Estimates for ideal, clean interfaces

ML-r2SCAN+rVV10 gives rhombohedral B13C2(0001)/hexagonal MoTe2(0001) (remark: this method failed a lab check: work of separation) a work of separation of 1.06 J/m².

ML-r2SCAN+rVV10 gives the Si-ended V3Si(111)–Ir(111) interface (remark: this method has passed no lab check, and failed one on pairs that react) a work of separation of 5.02 J/m².